Estimated by a model fitted to DFT

When Cu on Ga's site next to Si on Ga's site in α-GaN is calculated with surrogate HSE06, the pair binding energy for a Fermi level at mid-gap is 0.88 eV.

When a complex of a tungsten atom occupying a hafnium site and an extra, interstitial hydrogen atom in polar orthorhombic HfO2 is calculated with ML-predicted HSE06 (remark: shallow levels aren't counted), the transition level above valence band (-1/-2) is 4.88 eV.